Output of a DFT surrogate for possibly hypothetical materials (not calculations).

We ran ML-hybrid DFT (HSE06) on KNaIrF6 (P312) and found that its estimated electronic band gap is 2.16 eV.

We ran ML-hybrid DFT (HSE06) on Fr9Al2In2As7 (P-1) and found that its estimated electronic band gap is 1.15 eV.

When LaFeRhO6 (P312, trigonal) is calculated with ML-hybrid DFT (HSE06), the estimated electronic band gap is 1.19 eV.

We ran an ML model of an optimally tuned hybrid with spin-orbit coupling on sodium bismuth fluoride (R3m, rhombohedral) and found that its estimated electronic band gap is 7.37 eV.

We ran ML-HSEsol on Ag4TeSeS3O3 (P1, triclinic) and found that its estimated electronic band gap is 1.96 eV.

When Sr4La9Y3ZnSb2Te20 (Pmna, orthorhombic) is calculated with ML-hybrid DFT (HSE06), the estimated electronic band gap is 0.84 eV.

When Ca2Mn2Si4PbO14 (P1, triclinic) is calculated with ML-hybrid DFT (HSE06), the estimated electronic band gap is 3.26 eV.

When CaBiMgO2(SbO4) (Pnma, orthorhombic) is calculated with ML-PBE0, the estimated electronic band gap is 4.96 eV.

We ran ML-hybrid DFT (HSE06) on La2MnGaO6 (P21/c) and found that its estimated electronic band gap is 2.37 eV.

We ran ML-hybrid DFT (HSE06) on ReGaGe (P4/nmm, tetragonal) and found that its estimated electronic band gap is 0.52 eV.

When Li4CaGa2In2N6 (C2/m, monoclinic) is calculated with ML-hybrid DFT (HSE06), the estimated electronic band gap is 2.59 eV.

We ran ML-G0W0 with spin-orbit coupling on Ba3La4TaNb3ZnO20 (P63/m, hexagonal) and found that its estimated electronic band gap is 5.12 eV.